These calculated values have been blurred a little, so none is exact.

Evaluating the band offset CBM(BeO) − CBM(YAlO3) for YAlO3(110) covered by BeO(10-10) with approximate r2SCAN+rVV10 with HSE06 band edges gives about 2.84 eV.
The approximate r2SCAN+rVV10 with HSE06 band edges value of the band offset CBM(AlF3) − CBM(ZnPdF6) for R-3c AlF3(0001) on R-3 ZnPdF6(0001) is about 5.7 eV.
The table lists the approximate r2SCAN+rVV10 with HSE06 band edges band offset CBM(PrOCl) − CBM(Bi2O2Se) for Bi2O2Se(103) covered by PrOCl(001) (remark: 4f levels left out) as 2.43 eV.
Turning to BaBiO3(10-1) covered by ZnRh2O4(110), the approximate r2SCAN+rVV10 with HSE06 band edges band offset CBM(ZnRh2O4) − CBM(BaBiO3) amounts to 1.45 eV.
For the band offset CBM(Na3OCl) − CBM(CaO2) for CaO2(001) covered by Na3OCl(100), the approximate r2SCAN+rVV10 with HSE06 band edges value is about -2.1 eV.
For reference, the approximate r2SCAN+rVV10 with HSE06 band edges band offset CBM(ZnGa2O4) − CBM(Ge) for Ge(100) covered by ZnGa2O4(100) is about -0.3 eV.
The approximate r2SCAN+rVV10 with HSE06 band edges data give the band offset CBM(MgAl2Se4) − CBM(MgF2) for R-3m MgAl2Se4(0001) on P42/mnm MgF2(110) as about -1.10 eV.
The approximate r2SCAN+rVV10 with HSE06 band edges prediction for the band offset CBM(Si3Ge) − CBM(GaSb) of GaSb(110) covered by Si3Ge(112) [diamond structure (110)] is 0.3 eV.
